{"formula": "AuSn4", "sg": "Ccce", "xc": "ML-PBEsol+SOC", "bulk resistivity at room temperature [micro-ohm cm]": 33.6}